* CaCu3Mn3RuO12 in R-3: ML-HSE06 predicted band gap 0.04 eV
* CuAs7PS7Cl in P2_1/c, no. 14: ML-HSE06 predicted band gap 2.49 eV
* Au5La2F21 in Fm-3m, no. 225: ML-HSE06 predicted band gap 4.28 eV
* NaCsPo in P4/nmm, no. 129: ML-HSE06 predicted band gap 2.17 eV
* RbGe3As3 in Pnma, no. 62: ML-HSE06 with spin-orbit coupling predicted band gap 1.20 eV
* Cd2Sn2RbP3 in C2: an ML model of an optimally tuned hybrid with spin-orbit coupling predicted band gap 1.02 eV
* PdSn3Ta2KO15 in P2_1/m, no. 11: ML-HSE06 predicted band gap 1.17 eV
* NbAlI8 in Cmcm, no. 63: ML-evGW0 predicted band gap 2.36 eV
* ZrPtO3 in P2_1/m, no. 11: ML-HSE06+D3 predicted band gap 1.95 eV
* AgHg3As4Cl3F24 in C2: ML-GW (G0W0 from r2SCAN) predicted band gap 4.75 eV
* C17H13NO in P-1, no. 2: ML-HSE06 predicted band gap 3.29 eV
* PVSe5 in Cmcm, no. 63: ML-HSE06 predicted band gap 0.09 eV
* Ga7Zn7ThLi9N16 in P2_1/c, no. 14: ML-G0W0 with spin-orbit coupling predicted band gap 2.66 eV
* Nd7Ba3Ge11TeS21 in Pmc2_1, no. 26: ML-GW (G0W0 from r2SCAN) (remark: 4f levels left out) predicted band gap 0.94 eV
* AlIrSc2 in F-43m, no. 216: ML-HSE06 predicted band gap 0.38 eV
* In7BCl12 in R-3, no. 148: ML-HSE06 predicted band gap 2.72 eV
* Al2In2Si11B11Se6 in P3m1, no. 156: ML-HSE06 predicted band gap 0.04 eV
* La6Bi2Te3S in Pmna: ML-HSE06 predicted band gap 0.00 eV
* Nb9O25As in C2, no. 5: ML-DD-r2SCANH with spin-orbit coupling predicted band gap 4.31 eV
* Al3MgGeN5 in C222_1, no. 20: ML-HSE06 predicted band gap 4.58 eV
* La3CCl5 in C2/c, no. 15: ML-HSE06 predicted band gap 2.80 eV
* NaSi3BO8 in P2_1, no. 4: ML-G0W0 with spin-orbit coupling predicted band gap 9.15 eV
* CrMg2SrH8 in P-3m1, no. 164: ML-HSE06 predicted band gap 0.09 eV
* EuCa2N2 in C2/m, no. 12: ML-HSE06 predicted band gap 0.13 eV